Machine-learning estimates, not calculations

| Crystal | Symmetry | System | Theory | Binding energy of the complex for neutral defects (isolated defects minus complex) [eV] |
|---|---|---|---|---|
| monoclinic HfO2 | P21/c | P on Hf's site next to interstitial Na | ML-DFT-HSE06 | 2.58 |